Estimates, from a fitted model

ML-estimated modulus of compression [GPa]:
Ca3Ir2O7: 156
Zn0.96Be0.04Te: 52
Rb3NaAs2O7: 34.1
SrMn2O6: 102
LiZnF3: 79
AgH (silver monohydride): 55
Ru0.48V0.52: 250
SrSe0.94O0.06: 47.8
N2O13: 9.7
Rh2.9Pt0.08Sn: 217
CeAg8O6: 89
NbC2 (niobium dicarbide): 293
ScCr4C12: 161
HoTi4Sn8: 91
LiCuAsO4 (space group Pnma): 73
DyCo2Ga: 111
TiB1.82Cu0.15: 221
DyWO3Cl: 89
MnMoAs (space group Im-3m): 138
TaVCr2O8: 127
Sr5Fe3O8: 101
Ni0.2Ag0.8I (space group F-43m): 26.4
DyGaSe3: 49.8
GdO (gadolinium(II) oxide): 150